# Values estimated by a neural network for possibly hypothetical materials

When Sr3CaO4 (space group Cmmm) is calculated with ML-r²SCAN+rVV10 shifted to the HSE06 gap, the photovoltaic efficiency limit of a 0.5 μm film from direct optical transitions is 0.0 %.
We ran ML-r²SCAN+U shifted to the HSE06 gap on MnPd2F8 (space group C2/c) and found that its photovoltaic efficiency limit of a 0.5 μm film from direct optical transitions is 15.4 %.